Machine-learning estimates, not calculations

{"formula": "MoO2(101) [P42/mnm]/PdSi(011) [Pnma] interface", "xc": "surrogate r²SCAN+rVV10", "work of separation per unit area [J/m2]": 1.85}